crystal  symmetry  method  solar-weighted absorptance of an optically thick sample [%]
Mg3VRu4  R-3m  ML-r2SCAN  35.5